Machine-learning estimates for possibly hypothetical materials

[ML-HSE] HgMn5Cl12 [C2/m]: estimated bandgap energy = 3.74 eV
[ML-HSE] Au4SnZnSb2 [I4/mmm]: estimated bandgap energy = 0.00 eV
[ML-DD-RSH-CAM with spin-orbit coupling] NaTlZn2O4 [P213]: estimated bandgap energy = 2.82 eV
[ML-DD-r²SCANH with spin-orbit coupling] Na2BaW2O8 [R-3]: estimated bandgap energy = 8.44 eV